Estimated by a model fitted to DFT

Compound; Method; Remark; Work of separation W_sep [J/m^2]
Co₂FeAl(110)/PtSn(101̄0) stack; estimated r2SCAN+rVV10; -; 2.71
NiSi₂(111)/ZnO(101̄0) stack; estimated r2SCAN+rVV10; this method failed a lab check: work of separation; 1.85
Cs(110)/PtGe₂(101) stack; estimated r2SCAN+rVV10; -; 1
Mo₂GaC(0001)/PrBr₃(101̄0) stack; estimated r2SCAN+rVV10; this method failed a lab check: work of separation; 0.97
PtP₂(110)/NaI(110) stack; estimated r2SCAN+rVV10; -; 0.45
HgPo(100)/YB₂(101̄1) stack; estimated r2SCAN+rVV10; -; 1.96
Sr₂Sn(001)/Ge(100) stack; estimated r2SCAN+rVV10; -; 1.71
Co(0001) coating on B-terminated ZrB₂(0001); estimated r2SCAN+rVV10; this method has passed no lab check, and failed one on pairs that react; 5.27
P42/mnm TaO2(100) on I41/a CaZnF4(112); estimated r2SCAN+rVV10; this method failed a lab check: work of separation; 1.42
W₂C(101)/NaTmS₂(0001) stack; estimated r2SCAN+rVV10; this method failed a lab check: work of separation; 1.6
Fm-3m PbTe(110) on F-43m BAs(110); estimated r2SCAN+rVV10; -; 0.95
SnTe(110)/RbO(011) stack; estimated r2SCAN+rVV10; -; 0.37